Machine-learning estimates, not calculations

At the estimated r2SCAN+rVV10 level, V(110) on Ti-ended Ti2GaC(0001) (211 MAX structure) (remark: this method has passed no lab check, and failed one on pairs that react) shows a work of separation of 4.7 J/m².